Estimates, from a fitted model

Columns: ML-estimated thermal conductivity [W/(cm K)]; ML-estimated volume per atom [Å³]
CoSbO: 0.063 14.13
Na3MgBrCl4: 0.0125 23.7
SiFe2O5 (C2/c): 0.078 10.62
K3SnBi3S8: 0.0071 27.4
Cd0.26Mg0.74Se: 0.0362 26.5
KNa₂P: 0.0168 24.9
thulium monophosphide: 0.098 21.8
TmScO₃ (Pnma): 0.0277 12.05
Al0.93B0.07N: 0.192 10.19
Cs₅InSiSbP₃: 0.0064 36.4
K2BaZnSb2: 0.0087 35.4
H₃Ag₄O₂Cl₃: 0.0061 15.87
Zr₃Te₄Ni₃: 0.053 21.1
Sr₆Li₇B₄Sb₃S₂₃: 0.0094 21.6
In1.9808Al0.1043S3: 0.0160 23.1
Nb₂PdSe₆: 0.055 21.4